# Predictions of a model fitted to DFT for real and hypothetical materials (not simulated directly)

[ML-DD-r²SCANH with spin-orbit coupling] KRbCd4Se8 (Cmcm, orthorhombic): DD-r²SCANH Eg(min. direct) − Eg(fundamental) = 0.04 eV
[ML-r²SCAN+rVV10] ZnIrCl6 (C2): cohesive energy including spin-orbit coupling = 3.0 eV per atom